Rough figures, taken from calculations and perturbed at random.

For Al on La's site next to Hf on La's site in hexagonal La2O3 (P-3m1) (remark: a level of Hf_La(0) may be missing), the binding energy E_b (neutral pair from neutral constituents, > 0 is attractive) at the approximate HSE06 level of theory is about 0.07 eV.
The predicted binding energy E_b (neutral pair from neutral constituents, > 0 is attractive) for a pair made of a lutetium atom occupying a hafnium lattice site and a calcium atom occupying a hafnium lattice site in monoclinic hafnium oxide (remark: the host may rearrange around Ca_Hf–Lu_Hf(0); the host may rearrange around Ca_Hf(0)), using approximate HSE06, is 1.09 eV.
Result for Pt migration by the interstitial mechanism in SiGe (F-43m, ordered zinc-blende, charge 0), approximate r2SCAN level, 3D migration energy barrier E_m: about 0.4 eV.
The predicted lowest energy found at a separation of 3.88 Å relative to the nearest-neighbor pair (charge state -2) for a pair made of a carbon atom occupying a nitrogen lattice site and a carbon atom occupying a nitrogen lattice site in sinoite (disilicon dinitride oxide), using approximate r2SCAN, is about -0.42 eV.
In approximate r2SCAN, the segregation energy per defect associated with the O-decorated Cu Σ5(210) grain boundary (2-fold cell, one O atom in interstitial void 1 and one in void 2) is about -0.95 eV.
In this work, the E_seg relative to the bulk for Sb-doped a-Ti0.50Si0.50/Si contact sample 9 (dopant on Si site 3, layer 2, coordination: 2 Ti + 3 Si) at the approximate r2SCAN (VASP, relaxed, spin orbit: False) level is about -0.23 eV.
The p-type Schottky barrier for Pnma NiSi(011) on Pmc21 AlGaN2(010) [wurtzite (10-10)] (remark: this method failed a lab check: a barrier's change between two metals on one substrate), according to approximate r2SCAN+rVV10 with HSE06 band edges, is 2.6 eV.
What does approximate r2SCAN give for the three-dimensional diffusion barrier (upper limit) of interstitial silicon (Si_i) diffusion in bulk 2H-tungsten diselenide (P6_3/mmc, q = +2)? about 2.3 eV.
Note that the approximate HSE06 CBO (Al0.5Ga0.5As − GaAs) for the interface between Al0.5Ga0.5As and the GaAs(001) substrate is about 0.27 eV.
The table lists the approximate PBE0 metastable (2+/+) thermodynamic transition level above the valence band edge for a pair made of a nitrogen vacancy and a fluorine atom occupying an oxygen lattice site in sinoite (disilicon dinitride oxide) (remark: F_O–v_N can rearrange into a lower defect) as 2.57 eV.
Method: approximate HSE06; property: 3D migration energy barrier E_m; structure: vacancy-mediated selenium diffusion on the arsenic sublattice in zinc-blende boron arsenide (F-43m, q = 0) (remark: In r2SCAN the search met a form with two or more host atoms on other elements' sites, 4.9 eV under the path's top; The r2SCAN search in 64 sites also met a path whose top is at only about 6.1 eV; The program warned of unstable_filling at the lowest form or on the highest hop, so an electronic state may not be the lowest; At the highest saddle the closed shell isn't the lowest electronic state); value: about 6.68 eV.
For Cu migration by the vacancy mechanism in Ag (Fm-3m, fcc, on Ag's site, paired with a vacancy of Ag), we find the approximate r2SCAN 3D migration energy barrier E_m to be 0.48 eV.
Property: binding energy E_b (neutral pair from neutral constituents, > 0 is attractive); system: S on C's site next to a vacancy of Si in 4H-SiC (P63mc) (remark: S_C–v_Si can rearrange into a lower defect; v_Si can rearrange into a lower defect); approximate HSE06 value: 6.5 eV.
The approximate r2SCAN value of the segregation energy per defect for the Ru (10-14) grain boundary (structure 2) with C at interstitial site 2 and a vacancy at the loose site is -1.23 eV.
Result for copper containing dissolved calcium at 550 kelvin, approximate r2SCAN level, grain boundary segregation free energy: about -1.2 eV.
The approximate r2SCAN with HSE06 band edges result for the n-type Schottky barrier of Ta2AlC on ZnO(0001) (remark: this method failed its lab check) is -1.1 eV.
Note on the In0.25Ga0.75As/GaAs(001) heterojunction with an interfacial Sb_As defect (areal density 1.56 × 10¹⁴ cm⁻²): impurity segregation energy (interface minus bulk GaAs) with approximate HSE06 is about 0.02 eV.
Approximate r2SCAN puts the impurity segregation energy (interface minus bulk In0.5Al0.5P) for the In0.5Al0.5P/In0.5Ga0.5P(001) heterojunction with an interfacial As_P defect (areal density 0.78 × 10¹⁴ cm⁻²) at -0.1 eV.
